Task: estimate the ML-r2SCAN result for amorphous SiO2/HfO2 with a mixed-oxide dipole layer (75% Nb, 25% Be) (remark: a learned potential made the glass; this method failed a lab check; the HfO2 is largely crystalline).
Answer: threshold shift -0.12 V

Q: What does ML-r2SCAN give for amorphous SiO2/HfO2 with an oxide layer of 75% Ag and 25% Lu (remark: a learned potential made the glass; this method failed a lab check; the HfO2 is largely crystalline)?
A: The threshold shift is -0.87 V.

Q: What does ML-r2SCAN give for amorphous SiO2/HfO2 with an oxide layer of 50% Sn and 50% Nb (remark: a learned potential made the glass; this method failed a lab check; the HfO2 is largely crystalline)?
A: The threshold shift is -0.17 V.

Q: What does ML-r2SCAN give for amorphous SiO2/HfO2 with a mixed-oxide dipole layer (75% Pb, 25% Pr) (remark: a learned potential made the glass; this method failed a lab check; the HfO2 is largely crystalline)?
A: The threshold shift is -0.84 V.

Q: What does ML-r2SCAN give for amorphous SiO2/HfO2 with a mixed-oxide dipole layer (75% Sc, 25% Y) (remark: a learned potential made the glass; this method failed a lab check; the HfO2 is largely crystalline)?
A: The threshold shift is -0.19 V.

Task: estimate the ML-r2SCAN result for amorphous SiO2/HfO2 with an oxide layer of 75% Ag and 25% Sc (remark: a learned potential made the glass; this method failed a lab check; the HfO2 is largely crystalline).
Answer: threshold shift -0.85 V

Q: What does ML-r2SCAN give for amorphous SiO2/HfO2 with a mixed-oxide dipole layer (75% Ge, 25% Sm) (remark: a learned potential made the glass; this method failed a lab check; the HfO2 is largely crystalline)?
A: The threshold shift is -0.17 V.

Task: estimate the ML-r2SCAN result for amorphous SiO2/HfO2 with a mixed-oxide dipole layer (50% Ag, 50% Zr) (remark: a learned potential made the glass; this method failed a lab check; the HfO2 is largely crystalline).
Answer: threshold shift -0.68 V

Task: estimate the ML-r2SCAN result for amorphous SiO2/HfO2 with a mixed-oxide dipole layer (50% La, 50% Rb) (remark: a learned potential made the glass; this method failed a lab check; the HfO2 is largely crystalline).
Answer: threshold shift -1.36 V

Q: What does ML-r2SCAN give for amorphous SiO2/HfO2 with an oxide layer of 75% B and 25% Eu (remark: a learned potential made the glass; this method failed a lab check; the HfO2 is largely crystalline)?
A: The threshold shift is -0.27 V.

Q: What does ML-r2SCAN give for an amorphous SiO2/HfO2 stack with an oxide layer whose cations are 50% dysprosium and 50% lithium at a combined areal density of 3.6×10¹⁴ cm⁻² (remark: a learned potential made the glass; this method failed a lab check; the HfO2 is largely crystalline)?
A: The threshold shift is -0.68 V.

Task: estimate the ML-r2SCAN result for amorphous SiO2/HfO2 with a mixed-oxide dipole layer (75% Sm, 25% Sr) (remark: a learned potential made the glass; this method failed a lab check; the HfO2 is largely crystalline).
Answer: threshold shift -0.71 V

Q: What does ML-r2SCAN give for amorphous SiO2/HfO2 with an oxide layer of Sr, at 10.9×10¹⁴ cations/cm² (remark: a learned potential made the glass; this method failed a lab check; the HfO2 is largely crystalline)?
A: The threshold shift is -1.15 V.

Q: What does ML-r2SCAN give for amorphous SiO2/HfO2 with a mixed-oxide dipole layer (50% Ba, 50% Mo) (remark: a learned potential made the glass; this method failed a lab check; the HfO2 is largely crystalline)?
A: The threshold shift is -0.85 V.

Q: What does ML-r2SCAN give for the amorphous SiO2/HfO2 interface modified by a layer of tantalum oxide (remark: a learned potential made the glass; this method failed a lab check; the HfO2 is largely crystalline)?
A: The threshold shift is -0.22 V.

Q: What does ML-r2SCAN give for amorphous SiO2/HfO2 with a mixed-oxide dipole layer (50% Sn, 50% Th) (remark: a learned potential made the glass; this method failed a lab check; the HfO2 is largely crystalline)?
A: The threshold shift is -0.21 V.

Q: What does ML-r2SCAN give for amorphous SiO2/HfO2 with a mixed-oxide dipole layer (75% Th, 25% Ti) (remark: a learned potential made the glass; this method failed a lab check; the HfO2 is largely crystalline)?
A: The threshold shift is -0.30 V.

Task: estimate the ML-r2SCAN result for amorphous SiO2/HfO2 with a mixed-oxide dipole layer (50% B, 50% Ge) (remark: a learned potential made the glass; this method failed a lab check; the HfO2 is largely crystalline).
Answer: threshold shift -0.15 V

Task: estimate the ML-r2SCAN result for amorphous SiO2/HfO2 with a mixed-oxide dipole layer (75% Gd, 25% Ga) (remark: a learned potential made the glass; this method failed a lab check; the HfO2 is largely crystalline).
Answer: threshold shift -0.35 V

Q: What does ML-r2SCAN give for amorphous SiO2/HfO2 with an oxide layer of 50% Lu and 50% Gd (remark: a learned potential made the glass; this method failed a lab check; the HfO2 is largely crystalline)?
A: The threshold shift is -0.34 V.

Q: What does ML-r2SCAN give for an amorphous SiO2–HfO2 dielectric stack whose zirconium oxide interlayer contains 3.6×10¹⁴ cations per square centimetre (remark: a learned potential made the glass; this method failed a lab check; the HfO2 is largely crystalline)?
A: The threshold shift is -0.09 V.

Task: estimate the ML-r2SCAN result for amorphous SiO2/HfO2 with an oxide layer of 50% Dy and 50% Na, at 10.9×10¹⁴ cations/cm² (remark: a learned potential made the glass; this method failed a lab check; the HfO2 is largely crystalline).
Answer: threshold shift -1.08 V

Q: What does ML-r2SCAN give for an amorphous SiO2/HfO2 stack with an oxide layer whose cations are 50% dysprosium and 50% zirconium at a combined areal density of 10.9×10¹⁴ cm⁻² (remark: a learned potential made the glass; this method failed a lab check; the HfO2 is largely crystalline)?
A: The threshold shift is -0.23 V.

Task: estimate the ML-r2SCAN result for amorphous SiO2/HfO2 with a mixed-oxide dipole layer (75% Ti, 25% Mg) (remark: a learned potential made the glass; this method failed a lab check; the HfO2 is largely crystalline).
Answer: threshold shift -0.13 V